{"compound": "IrTaO4", "space_group": "P2/c", "method": "ML-r2SCAN", "distance to the next valence band of its spin [eV]": 0.098}
{"compound": "Pm-3m Fe4N(110) on Amm2 BaTiO3(010)", "method": "ML-r²SCAN+rVV10", "interface dipole [eV]": 0.28}
{"compound": "ScCrInSbO7", "space_group": "C2/c", "system": "at 300 K", "method": "ML-r²SCAN+U", "lattice thermal diffusivity [mm²/s]": 3.77}
{"compound": "SrCa2Zn2In2", "space_group": "R-3m, #166", "method": "ML-r2SCAN", "reflectance (550 nm) [%]": 58.9}
{"compound": "SnAs2O6", "space_group": "Cc", "method": "ML-r2SCAN", "highest longitudinal phonon frequency at gamma [cm-1]": 944}
{"compound": "MgCr2ThS6", "space_group": "R3", "method": "ML-r2SCAN", "electron mass (along c) [m_e]": 1.30}
{"compound": "amorphous Nb73Ba19Si8 oxide", "method": "ML-r²SCAN with HSE06's shift", "remark": "a learned potential made the glass; this method failed a lab check", "refractive index at 633 nm": 2.013}
{"compound": "ε-Ni3N(0001)/tetragonal TaP(001) interface, fit 2", "method": "ML-r²SCAN+rVV10", "shortest distance across [Å]": 2.38}